Estimates from a network trained on simulations for materials that may not exist.

[ML-r²SCAN] TbCo9Ta2 in R3, No. 146: incompressibility = 179 GPa
[ML-r²SCAN+rVV10] C21H34O4SeSi in P1: ΔE_f = -0.23 eV per atom
[ML-r²SCAN with HSE06 band edges] Y2BaS4 in Pnma, interstitial S, in the growth that favours it most (remark: further charges may be stable): formation energy for E_F in the middle of the band gap = 1.10 eV
[ML-QSGW] MgHg2Se3 in Imm2, No. 44: estimated VBM–CBM gap = 1.49 eV
[ML-r²SCAN+U+rVV10] Fr2MnCl6 in P31m, No. 157: estimated VBM–CBM gap = 1.33 eV
[ML-r²SCAN] MgZnAg2P2O8 in I-4, No. 82: hole mass = 6.7 m₀
[ML-HSE] BaY2O4 in I41/a: ε_inf = 3.64
[ML-r²SCAN] cobalt-titanium metallic glass (84 at.% Co and 16 at.% Ti) (remark: a learned potential made the glass): dens. = 8.15 g/cm³
[ML-r²SCAN+rVV10] TlSiTe3 homobilayer (remark: this method failed a lab check): separation work = 0.307 J/m²
[ML-r²SCAN+rVV10 with HSE06 band edges] AlSb(110)/SrCl2(111): band offset VBM(AlSb) − VBM(SrCl2) = 3.85 eV
[ML-r²SCAN] ScAs3O9 in C2/c, (10-1) surface, from the bulk band edges: ionisation energy = 9.04 eV
[ML-r²SCAN+rVV10] Ca2Si(100) grown on LiI(100) (remark: this method failed a lab check): interface separation energy = 0.53 J/m²
[ML-HSE] Sb2SSe2 in R-3m, No. 166, (01-15) face, from the bulk band edges: ionisation energy = 4.81 eV
[ML-r²SCAN] amorphous Fe64Zr30La6 oxynitride with 43% N (remark: a learned potential made the glass): dielectric constant κ (static) = 22.0
[ML-r²SCAN] Sc2Hf3Sb in P-3m1, No. 164: ΔE_f = -0.27 eV per atom
[ML-r²SCAN+rVV10] CaS(100) grown on tetragonal HfO2(101) (remark: this method failed a lab check): interface separation energy = 0.78 J/m²
[ML-r²SCAN] NaV2AgS3OF4 in P21/c, No. 14: ε(0) = 10.5
[ML-r²SCAN] GaZrSbO6 in P42nm, No. 102, (110) face: ionisation energy = 7.70 eV
[ML-r²SCAN+rVV10] amorphous Si65Zn35 oxynitride with 14% N (remark: a learned potential made the glass): dens. = 3.20 g/cm³
[ML-r²SCAN] La4Y4Au3O16 in Pm, No. 6: estimated VBM–CBM gap = 0.76 eV
[ML-r²SCAN] Cu2Ni5Al in Pbam, No. 55, (201) face: workfunction = 4.87 eV
[ML-r²SCAN] Mg2ScZnGa2Pd9 in C2/m: shear modulus = 43.9 GPa
[ML-r²SCAN] MgIr2Al3 in Cmcm: shear modulus = 70 GPa
[ML-r²SCAN] AlOF in F-43m, No. 216, (110) face, from the bulk band edges: ionisation energy = 8.60 eV